Calculated results with some random noise added

alpha-Al2O3 (space group R-3c), Li on Al's site; approximate HSE06; location of ε(0/-1) above the valence band edge: 1.43 eV
4H-SiC, Mg on Si's site; approximate HSE06; ε(-1/-2) referenced to the valence band edge: 1.09 eV
wurtzite AlN, Mg-on-Al substitution in the first coordination shell of the H interstitial; approximate HSE06; transition level below conduction band (0/-2): 1.53 eV
HfO2 (space group Pca21), C substituting for O; approximate HSE06 (remark: the host may rearrange around C_O(+6); C_O(+6) may not be converged; the host may rearrange around C_O(+4)); +6/+4 thermodynamic level below the CBM: 4.03 eV
BN (space group F-43m), C_B-S_N pair; approximate HSE06 (remark: C_B–S_N(-2) can rearrange into a lower defect; C_B–S_N(-2) has rearranged away from the named sites; C_B–S_N can rearrange into a lower defect); binding energy (positive if they attract) (C_B(-1) + S_N(+1) + 2 e⁻ → C_B–S_N(-2)): 2.09 eV
alpha-quartz SiO2 (space group P3221), interstitial O paired with the O_i defect at nearest-neighbour distance; approximate HSE06; fixed-charge binding energy (q = +1): 1.35 eV
diamond cubic Si, first-neighbour pair formed by the Se-on-Si substitution and In on the Si sublattice; approximate HSE06; ε(+1/0) above the valence band maximum: 1.23 eV
wurtzite GaN, complex of O replacing a N atom and interstitial H; approximate HSE06; binding energy when E_F lies at the conduction band's bottom: 1.33 eV
HfZrO4 (space group Pc), titanium in place of one hafnium atom, an ordered alloy; approximate HSE06 (remark: the host may rearrange around Ti_Hf(+2)); +2/+1 transition level relative to the CBM (downward): 5.35 eV
β-Ga2O3, single C atom replacing O in the first coordination shell of substitutional In on the Ga site; approximate HSE06 (remark: the host may rearrange around C_O–In_Ga(+2)); energy of the +2/0 transition below the conduction band bottom: 2.23 eV
InGaZnO4 (space group P2/m), Si at a Ga site paired with a vacancy on the O site, an ordered alloy; approximate HSE06; +3/+1 charge-state transition energy above the VBM: 2.03 eV